ML-r2SCAN predicts that La6Co2In (space group Immm) has a free-carrier plasma frequency of 1.85 eV.

ML-HSEsol predicts that As$_{32}$Cd$_7$Mg$_8$PbSn$_{16}$ (space group P$\bar{4}$, No. 81) has a predicted VBM–CBM gap of 0.22 eV.